compound	functional	remark	result
P-3m1 BaMg2Sb2(0001) on Fm-3m CaH2(111), fit 3	ML-r2SCAN+rVV10 with HSE06 band edges	-	valence band offset (BaMg2Sb2 relative to CaH2) 1.77 eV
Pnma GeSe(001) on I-4 ZnAl2Se4(001), fit 2	ML-r2SCAN+rVV10 with HSE06 band edges	-	valence band offset (GeSe relative to ZnAl2Se4) 0.95 eV
F-43m CdTe(111)B on P-4m2 InGaP2(001) [zincblende (100)]	ML-r2SCAN+rVV10 with HSE06 band edges	-	valence band offset (CdTe relative to InGaP2) -0.23 eV
Fm-3m K2Pt(111) on P-3m1 SrMg2As2(0001)	ML-r2SCAN+rVV10 with HSE06 band edges	-	valence band offset (K2Pt relative to SrMg2As2) -0.73 eV
tetragonal Cu2WS4(001)/orthorhombic Al4CO4(110) heterojunction	ML-r2SCAN+rVV10 with HSE06 band edges	-	valence band offset (Cu2WS4 relative to Al4CO4) 0.41 eV
rhombohedral YI3(0001)/wurtz-stannite Cu2HgSiSe4(010) heterojunction	ML-r2SCAN+rVV10 with HSE06 band edges	-	valence band offset (YI3 relative to Cu2HgSiSe4) -1.22 eV
Fm-3m Na2Se(111) on Fm-3m RbI(100)	ML-r2SCAN+rVV10 with HSE06 band edges	-	valence band offset (Na2Se relative to RbI) 1.19 eV
rhombohedral Ca2AsI(10-11)/antifluorite Mg2Si(110) heterojunction	ML-r2SCAN+rVV10 with HSE06 band edges	-	valence band offset (Ca2AsI relative to Mg2Si) -0.91 eV
PbFCl-type BaHCl(001)/cubic BaZrO3(100) heterojunction	ML-r2SCAN+rVV10 with HSE06 band edges	-	valence band offset (BaHCl relative to BaZrO3) 0.39 eV
orthorhombic ScAlN2(100) [wurtzite (11-20)]/ilmenite-type CaSnO3(0001) heterojunction	ML-r2SCAN+rVV10 with HSE06 band edges	-	valence band offset (ScAlN2 relative to CaSnO3) 3.29 eV
hexagonal MoS2(0001)/ferroelectric orthorhombic ZrO2(110) heterojunction	ML-r2SCAN+rVV10 with HSE06 band edges	-	valence band offset (MoS2 relative to ZrO2) 1.27 eV
pyrite-type RuTe2(110)/cubic Si(111) heterojunction, fit 4	ML-r2SCAN+rVV10 with HSE06 band edges	-	valence band offset (RuTe2 relative to Si) -0.61 eV
trigonal MgCl2(0001)/orthorhombic Ta3N5(023) heterojunction	ML-r2SCAN+rVV10 with HSE06 band edges	-	valence band offset (MgCl2 relative to Ta3N5) -3.20 eV
cubic Y3Al5O12(110)/hexagonal Sc2O2S(0001) heterojunction	ML-r2SCAN+rVV10 with HSE06 band edges	-	valence band offset (Y3Al5O12 relative to Sc2O2S) -1.85 eV
zinc-blende BeTe(110)/orthorhombic KNbO3(010) heterojunction, fit 2	ML-r2SCAN+rVV10 with HSE06 band edges	-	valence band offset (BeTe relative to KNbO3) 3.30 eV
perovskite GdScO3(001)/orthorhombic BaI2(100) heterojunction	ML-r2SCAN+rVV10 with HSE06 band edges	4f levels left out	valence band offset (GdScO3 relative to BaI2) -0.54 eV
L-Mg2NF(101)/tetragonal AgInSe2(103) heterojunction	ML-r2SCAN+rVV10 with HSE06 band edges	-	valence band offset (Mg2NF relative to AgInSe2) -0.56 eV
rhombohedral SrCN2(11-20)/monoclinic HfS3(001) heterojunction	ML-r2SCAN+rVV10 with HSE06 band edges	-	valence band offset (SrCN2 relative to HfS3) 1.28 eV
cubic CdS(110)/cubic SrS(100) heterojunction	ML-r2SCAN+rVV10 with HSE06 band edges	-	valence band offset (CdS relative to SrS) 0.19 eV
cubic Xe(110)/trirutile Bi2MgO6(100) heterojunction	ML-r2SCAN+rVV10 with HSE06 band edges	-	valence band offset (Xe relative to Bi2MgO6) 0.06 eV
C2/m Sc2Si2O7(110) on Fm-3m SrO(100)	ML-r2SCAN+rVV10 with HSE06 band edges	-	valence band offset (Sc2Si2O7 relative to SrO) -1.28 eV
Fm-3m NdN(100) on Pm-3m SrTiO3(110), fit 2	ML-r2SCAN+rVV10 with HSE06 band edges	4f levels left out	valence band offset (NdN relative to SrTiO3) 2.84 eV
ε-GaSe(0001)/orthorhombic YFeO3(100) heterojunction, fit 2	ML-r2SCAN+rVV10 with HSE06 band edges	-	valence band offset (GaSe relative to YFeO3) 1.40 eV
trigonal SrMg2Bi2(0001)/trigonal Sm2O2S(0001) heterojunction	ML-r2SCAN+rVV10 with HSE06 band edges	4f levels left out	valence band offset (SrMg2Bi2 relative to Sm2O2S) 3.11 eV